Surrogate-model predictions

Within ML-predicted DFT-r2SCAN, Si-vacancy-assisted migration of Si-site Co in 4H-SiC (-1 charge state) is found to have a migration barrier of 3.65 eV.